{"compound": "glassy Ge37Se24S39 (at.%)", "method": "ML-r2SCAN+rVV10", "remark": "a learned potential made the glass", "density (d) [g cm⁻³]": 3.49}
{"compound": "amorphous Cu66Bi34 oxide", "method": "ML-r2SCAN+rVV10", "remark": "a learned potential made the glass", "density (d) [g cm⁻³]": 7.05}